Estimates from a network trained on simulations for real and hypothetical materials.

When Y₂SnS₅ (#55) (300 K) is calculated with ML-r2SCAN, the κ_lat (grain size 100 nm) is 2.76 W/m·K.
We ran ML-r2SCAN on GaTiSbO₆ (#163) (300 K) and found that its κ_lat (grain size 100 nm) is 5.6 W/m·K.
We ran ML-r2SCAN on Sr4Cu2TeMoO12 (P4/m) (at 300 K) and found that its κ_lat (grain size 100 nm) is 1.80 W/m·K.
When Sr₂La(CO₃)₃F (#11) (300 K) is calculated with ML-r2SCAN, the κ_lat (grain size 100 nm) is 1.48 W/m·K.
When ordered Mg₀.₅Zn₀.₅F₂ (#60) (300 K) is calculated with ML-r²SCAN+rVV10, the κ_lat (grain size 100 nm) is 4.5 W/m·K.
We ran ML-r2SCAN on Al₄Sb₆N₁₂S (#217) (300 K) and found that its κ_lat (grain size 100 nm) is 6.2 W/m·K.
When Ag₂FeAlO₄ (#164) (300 K) is calculated with ML-r2SCAN, the κ_lat (grain size 100 nm) is 16.7 W/m·K.
When iron(III) tantalate (#2) (300 K) is calculated with ML-r²SCAN+U, the κ_lat (grain size 100 nm) is 4.4 W/m·K.
We ran ML-r²SCAN+rVV10 on CsSmSO (#166) (300 K) and found that its κ_lat (grain size 100 nm) is 2.53 W/m·K.
We ran ML-r²SCAN+rVV10 on Na2GeAs2 (Ibam) (at 300 K) and found that its κ_lat (grain size 100 nm) is 1.09 W/m·K.
We ran ML-r2SCAN on Ag₇Cu(P₂O₇)₄ (#5) (300 K) and found that its κ_lat (grain size 100 nm) is 1.12 W/m·K.
We ran ML-r²SCAN+rVV10 on K₃GaSe₃ (#13) (300 K) and found that its κ_lat (grain size 100 nm) is 0.44 W/m·K.
When SrZn₃Hg₄C₂O₁₂ (#1) (300 K) is calculated with ML-r²SCAN+rVV10, the κ_lat (grain size 100 nm) is 1.04 W/m·K.
When LiBa₂SbS₄ (#121) (300 K) is calculated with ML-r2SCAN, the κ_lat (grain size 100 nm) is 0.84 W/m·K.
When Li₂Al₂Se₃S (#5) (300 K) is calculated with ML-r2SCAN, the κ_lat (grain size 100 nm) is 4.6 W/m·K.
When Mg₂GaPN₄ (#31) (300 K) is calculated with ML-r2SCAN, the κ_lat (grain size 100 nm) is 16.4 W/m·K.
When CsHfSe2S17 (Cm) (at 300 K) is calculated with ML-r²SCAN+rVV10, the κ_lat (grain size 100 nm) is 0.418 W/m·K.
When Zn₂GaNbN₄ (#15) (300 K) is calculated with ML-r2SCAN, the κ_lat (grain size 100 nm) is 9.5 W/m·K.
When LaMgTiN3 (C2/c) (at 300 K) is calculated with ML-r2SCAN, the κ_lat (grain size 100 nm) is 4.34 W/m·K.
When Mg2ZnNiO4 (P2/m) (at 300 K) is calculated with ML-r²SCAN+U, the κ_lat (grain size 100 nm) is 9.2 W/m·K.
When KLiO (#62) (300 K) is calculated with ML-r²SCAN+rVV10, the κ_lat (grain size 100 nm) is 2.75 W/m·K.
We ran ML-r2SCAN on Tb₂HoIn₃S₃O₆ (#158) (300 K) and found that its κ_lat (grain size 100 nm) is 5.2 W/m·K.
When Na₈In₆Si₃Ge₃Cl₂O₂₄ (#1) (300 K) is calculated with ML-r2SCAN, the κ_lat (grain size 100 nm) is 1.51 W/m·K.
When Cs₆NaUZnPO₁₀ (#14) (300 K) is calculated with ML-r²SCAN+U, the κ_lat (grain size 100 nm) is 0.61 W/m·K.